These calculated values have been blurred a little, so none is exact.

Method: approximate r²SCAN; property: dopant energy on the Ga sublattice deep inside GaAs, relative to the primary interface site; structure: Mg in place of Al or Ga at the interface of AlAs on GaAs(001) (1.56×10¹⁴ per cm²); value: -0.05 eV.
With approximate HSE, the relative energy (Ge site in the 2nd Ge atomic layer vs. main interface site) for Bi replacing Ge or Si at the interface between Ge and the Si(110) substrate (sheet concentration of 1.59×10¹⁴ atoms/cm²) is about -0.02 eV.
If approximate r²SCAN is used for Se in place of Ge or Si at the interface of Ge on Si(001) (1.69×10¹⁴ per cm²), the resulting substitutional impurity energy in the first atomic plane of silicon, referenced to the principal interfacial site is 0.02 eV.
Turning to Te replacing Ge or Si at the interface between Ge and the Si(110) substrate (sheet concentration of 1.59×10¹⁴ atoms/cm²), the approximate HSE energy with respect to the main interfacial site when replacing Si in the silicon interior amounts to 0.22 eV.
Method: approximate r²SCAN; property: energy at the substitutional site in the sixth Si atomic layer relative to the main interface site; structure: N replacing Ge or Si at the interface between Ge and the Si(001) substrate (sheet concentration of 1.69×10¹⁴ atoms/cm²) (remark: another sort of site lies lower); value: 0.1 eV.
Method: approximate r²SCAN; property: ΔE (main interface site → interstitial site in bulk In0.5Al0.5As); structure: F as an interstitial at the interface of In0.5Al0.5As on In0.5Ga0.5As(001) (1.44×10¹⁴ per cm²); value: 0.10 eV.
System: a substitutional Zn impurity (Ge or Si site) at the Si0.5Ge0.5-on-Si(111) interface (sheet concentration of 1.95×10¹⁴ atoms/cm²) (remark: the alloy is an ordered stand-in); functional: approximate r²SCAN; E(Ge site, 1st atomic layer of Si0.5Ge0.5) − E(main interface site): 0.07 eV.
For Sb incorporated on the P sublattice at the In0.5Al0.5P-on-In0.5Ga0.5P(001) interface (sheet concentration of 1.55×10¹⁴ atoms/cm²), the dopant energy on the P sublattice deep inside In0.5Al0.5P, relative to the primary interface site at the approximate HSE level of theory is about 0.14 eV.
The ΔE (main interface site → interstitial site in bulk GaP) for O_i at the GaP/Si(001) heterointerface (sheet concentration of 1.69×10¹⁴ atoms/cm²), according to approximate HSE, is 1.6 eV.
For the Be-for-Ga or Be-for-In substitution at the heterointerface of In0.5Ga0.5As on (001)-oriented InP (sheet concentration of 1.43×10¹⁴ atoms/cm²), we find the approximate r²SCAN relative energy (substituting for In in atomic layer 3 of InP, vs. main interface site) to be 0.2 eV.
Our approximate HSE estimate of the dopant energy on the Ge sublattice deep inside Si0.5Ge0.5, relative to the primary interface site for Te substituting for Ge or Si at the interface between Si0.5Ge0.5 and the Ge(001) substrate (sheet concentration of 1.55×10¹⁴ atoms/cm²) (remark: the alloy is an ordered stand-in) is about -0.1 eV.
For a substitutional Sb impurity (Ge or Si site) at the Si0.5Ge0.5-on-Si(111) interface (sheet concentration of 1.95×10¹⁴ atoms/cm²) (remark: the alloy is an ordered stand-in), the dopant energy on the Si sublattice deep inside Si0.5Ge0.5, relative to the primary interface site expected from approximate r²SCAN is 0.2 eV.
The table lists the approximate r²SCAN ΔE (main interface site → interstitial site in bulk Si0.75Ge0.25) for Na as an interstitial at the interface of Si0.75Ge0.25 on Si(001) (1.69×10¹⁴ per cm²) (remark: the alloy is an ordered stand-in) as about -0.06 eV.
We consider Mg in place of Ge or Si at the interface of Si0.5Ge0.5 on Ge(001) (1.55×10¹⁴ per cm²) (remark: the alloy is an ordered stand-in), for which the approximate r²SCAN substitutional impurity energy in the first atomic plane of germanium, referenced to the principal interfacial site is about 0.19 eV.
Density functional theory with approximate HSE puts the ΔE (main interface site → interstitial site in bulk Si0.5Ge0.5) for H as an interstitial at the interface of Si0.5Ge0.5 on Si(001) (1.69×10¹⁴ per cm²) (remark: the alloy is an ordered stand-in) at about 0.0 eV.
